Output of a DFT surrogate for possibly hypothetical materials (not first-principles results):

| Formula | Symmetry | System | Theory | ΔE_f without atomic relaxation [eV] |
|---|---|---|---|---|
| Ti₆HgB₈C | R3m, #160 | V_B×, B-rich limit | ML-r²SCAN | 2.52 |
| InAlP₂ | P4̄m2, #115 | V_P×, P-rich limit | ML-r²SCAN | 4.17 |
| Cu₂Co₂O₅ | Ima2, #46 | V_Cu×, Cu-rich limit | ML-r2SCAN+U | 2.94 |
| Ir₂Sn₃ | P6₃/mmc, #194 | V_Ir×, Ir-rich limit | ML-r²SCAN | 1.49 |
| Li₄Sb₃NbO₁₂ | P1̄, #2 | V_Li×, Li-rich limit | ML-r²SCAN | 6.2 |
| PdNiAl2 | Cmcm | neutral Al vacancy, Al-rich | ML-r²SCAN | 2.34 |
| LaMg₂Ni₉ | R3̄m, #166 | V_Ni×, Ni-rich limit | ML-r²SCAN | 1.20 |
| Fe₇V | Immm, #71 | v_Fe×, Fe-rich limit | ML-r²SCAN | 2.41 |
| Ni3AlH | Pm-3m | neutral Ni vacancy, Ni-rich | ML-r²SCAN | 1.34 |
| Cr3Bi2Se2 | C2/m | neutral Bi vacancy, Bi-rich | ML-r²SCAN | 1.24 |
| AgPdSbO4 | Imma | neutral Sb vacancy, Sb-rich | ML-r²SCAN | 9.7 |
| Tl₁₀Zn₃Cl₁₆ | I4/m, #87 | V_Tl×, Tl-rich limit | ML-r2SCAN+rVV10 | 2.79 |